A fitted model's guesses for possibly hypothetical materials (not simulated directly).

With ML-r2SCAN+rVV10, we obtain for single-layer GeS supported on 1T-TaSe2 a work of adhesion W_adh for rigid separation of 0.32 J/m^2.